Estimates for ideal, clean interfaces

crystal; theory; remark; work of separation [J/m²]
Ni(001) on KTaO3(110) (cubic perovskite structure); ML-r2SCAN+rVV10; this method failed a lab check: a work of adhesion's change between two substrates; 1.31
AuSn(0001) on top of GdSb(100); ML-r2SCAN+rVV10; -; 1.79
TbMg(100) on top of Ca3WO6(010); ML-r2SCAN+rVV10; this method failed a lab check: work of separation; 2.28
hexagonal NbN(10-10) on top of ZrRh3(100); ML-r2SCAN+rVV10; -; 3.39
Sr3GeO(100) on top of cubic CuI(110); ML-r2SCAN+rVV10; -; 1.19
Cu(111) on top of NdZn(111); ML-r2SCAN+rVV10; -; 2.56
Pd(111) on ZrN(001) (rock salt structure); ML-r2SCAN+rVV10; this method has passed no lab check, and failed one on pairs that react; 3.63
LaMg3(100) on top of Nb(110); ML-r2SCAN+rVV10; -; 2.27
AlB2-type YSi2(10-11) on top of NdSe(100); ML-r2SCAN+rVV10; -; 1.18
IrO2(100) on top of AlB2(0001); ML-r2SCAN+rVV10; -; 6.03
In2Ge2O7(010) on top of Li3As(10-10); ML-r2SCAN+rVV10; -; 1.71
Si(111) on top of KErTe2(0001); ML-r2SCAN+rVV10; -; 0.36
Pm-3m HoTl(110) on I4/mmm Ba4Sb2O(101); ML-r2SCAN+rVV10; this method failed a lab check: work of separation; 1.01
P-31m CaSb2O6(10-12) on I41/a CaZnF4(001); ML-r2SCAN+rVV10; -; 1.31
P42/mnm RuO2(110) on R-3m CaGa2As2(11-20); ML-r2SCAN+rVV10; this method failed a lab check: work of separation; 2.22
Ta3Al2C(110) on top of V3Sb(110); ML-r2SCAN+rVV10; -; 5.61